# Learned estimates of DFT results (not calculations)

Calculations on PdNi4Al (#216) with ML-r2SCAN yield a μ0M of 0.30 T. Calculations on TiV5Al6 (Cmmm) with ML-r2SCAN yield a volume per atom of 15 Å3/atom. With ML-r2SCAN, we obtain for BiSrBaSbO6 (#146) a polaron binding energy for holes of 188 meV. Calculations on Cu2LaSi2 (#139) with ML-PBEsol yield a Young's modulus of 182 GPa. With ML-r2SCAN, we obtain for V2MnSb2 (#139) a max. atomic moment of 4 μB. With ML-r2SCAN, we obtain for neutral V_{Al} in AlTaPd2 (#225) (Al-rich) a total moment difference (final − initial) of 0.0 μB. With ML-r2SCAN+rVV10, we obtain for Ag3Pt2Bi (#115) a reflectivity (633 nm) of 58 %. Calculations on AuPdSrSi3 (#2) with ML-r2SCAN yield a reflectivity (633 nm) of 49 %.